Output of a DFT surrogate for possibly hypothetical materials (not simulated directly):

At the ML-r²SCAN level, the (001) surface of RbIr2Sb2 [I4/mmm] shows a surface energy of 0.32 J/m².
According to ML-r²SCAN, Rb$_2$HgTeS(100) [P2$_1$/m, #11] has a surface energy of 0.16 J/m².